These calculated values have been blurred a little, so none is exact.

In approximate HSE06, the metastable transition level above valence band (-1/-2) associated with a Hf vacancy in zircon-type HfSiO4 is about 1.62 eV.
According to approximate HSE06 with spin–orbit coupling, the hole barrier from the first layer into the second for an InxGa1−xAs (x = 0.6875)/InAs1−xPx (x = 0.8125) heterostructure, coherently strained to (001)-oriented InP equals about 0.56 eV.
Our approximate r²SCAN estimate of the free energy of segregation to grain boundaries for Pd with W in solid solution (600 K) is -0.4 eV.
For an Al–Cl defect pair (Al_Zn–Cl_Se) in zincblende ZnSe, the metastable transition level above valence band (+2/+1) at the approximate HSE06 level of theory is 1.82 eV.
In this work, the conduction offset (film less substrate) for the monoclinic Nb2O5(100)/tetragonal CuInSe2(101) heterojunction at the approximate r²SCAN+rVV10 with HSE06 band edges level is about -0.06 eV.
Note that the approximate r²SCAN segregation energy (from the interior of In0.25Ga0.75As) for Sn_Ga or Sn_In at the In0.25Ga0.75As/GaAs(001) interface (at a coverage of 1.56 × 10¹⁴ atoms cm⁻²) is about 0.11 eV.
For Cu as an interstitial at the interface of InAs on GaSb(001) (1.33×10¹⁴ per cm²), the approximate r²SCAN partition energy (inside InAs less inside GaSb) is about -0.1 eV.
In the approximate r²SCAN+rVV10 description of hexagonal WN(10-10) deposited on orthorhombic PdSe2(001) (remark: this method failed a lab check: work of separation), the work of separation is 0.73 J/m².
The approximate HSE06 functional places the binding energy (positive if they attract) (between neutral defects) for a P–Si defect pair (P_N–Si_Ga) in wurtzite GaN at 0.12 eV.
In this work, the unrelaxed work of separation for crystalline ScTaC2 on amorphous Al2O3 with 2 O/nm² between them (remark: a learned potential made the glass) at the approximate r²SCAN level is 3.1 J/m².
We consider a Si–Sn defect pair (Si_In–Sn_In) in zincblende InP (remark: at or just beyond a band edge in HSE06), for which the approximate HSE06 transition level below conduction band (+2/+1) is about 0.2 eV.
